Estimates for ideal, clean interfaces

Im-3m W (100) deposited on Fm-3m CoSi2 (110) was studied in ML-estimated r2SCAN+rVV10, where its work of separation W_sep equals 4.9 J/m².